ScMg (Pm3̄m) by ML-r2SCAN → estimated energy band gap 0.00 eV